# Surrogate-model predictions for known or invented materials (not calculations)

We ran ML-r2SCAN meta-GGA on the (10-12) surface of Ge2NbN4 (P63/mmc) and found that its work function is 5.2 eV.
We ran ML-r2SCAN meta-GGA on the (010) facet of CuGeRuO6 (Cmmm) and found that its work function is 6.9 eV.
When the (110) facet of PbTl5Si3 (I4/mmm) is calculated with ML-r2SCAN meta-GGA, the work function is 3.7 eV.
When the (105) facet of Bi4La5S (Immm) is calculated with ML-DFT (PBEsol), the work function is 3.4 eV.
When the (331) surface of ThAu2In (Fm-3m) is calculated with ML-r2SCAN meta-GGA, the work function is 4.0 eV.
We ran ML-r2SCAN meta-GGA on the (210) facet of Pd3Pu (Pm-3m) and found that its work function is 3.8 eV.
We ran ML-r²SCAN+rVV10 on the (001) facet of In4Ho3 (Immm) and found that its work function is 3.0 eV.
When the (103) facet of Ta4SrBa3H12 (I4/mmm) is calculated with ML-r2SCAN meta-GGA, the work function is 2.7 eV.
When the (11-20) facet of Sn3GaIn3Mg5 (P-62m) is calculated with ML-r2SCAN meta-GGA, the work function is 3.9 eV.
We ran ML-r2SCAN meta-GGA on the (10-11) facet of MgInPt4Sc2 (P-3m1) and found that its work function is 3.7 eV.
When the (01-18) facet of CoV12 (R-3m) is calculated with ML-r2SCAN meta-GGA, the work function is 4.0 eV.
When the (01-12) surface of BiGaS2 (R-3m) is calculated with ML-r²SCAN+rVV10, the work function is 4.7 eV.
We ran ML-r2SCAN meta-GGA on the (110) facet of ZnBa3Ge3 (C2/m) and found that its work function is 2.2 eV.
We ran ML-r2SCAN meta-GGA on the (001) surface of MgLa2Si2 (I4/mmm) and found that its work function is 2.6 eV.
When the (112) facet of Ag4GaTi2Ge (C2/m) is calculated with ML-DFT (PBEsol), the work function is 4.5 eV.
We ran ML-r2SCAN meta-GGA on the (0001) surface of MnNi2CdSb2 (R3m) and found that its work function is 4.2 eV.